Rough figures, taken from calculations and perturbed at random

## o-hafnium oxide (Pca21, No. 29), strontium substitutional on hafnium complexed with an aluminum substitutional on hafnium
approximate HSE06 results
remark: the host may rearrange around Al_Hf–Sr_Hf(0)
complex binding energy for Al_Hf^{0} + Sr_Hf^{0} ⇌ (Al_Hf-Sr_Hf)^{0} (positive means attraction): 1.12 eV

## alpha-alumina (R-3c, No. 167), yttrium substitutional on aluminum complexed with a carbon substitutional on oxygen
approximate HSE06 results
complex binding energy for C_O^{3+} + Y_Al^{0} ⇌ (C_O-Y_Al)^{3+} (positive means attraction): 0.88 eV

## wurtzite gallium nitride (P63mc, No. 186), calcium substitutional on gallium complexed with a boron substitutional on gallium
approximate HSE06 results
complex binding energy for B_Ga^{0} + Ca_Ga^{-} ⇌ (B_Ga-Ca_Ga)^{-} (positive means attraction): 0.26 eV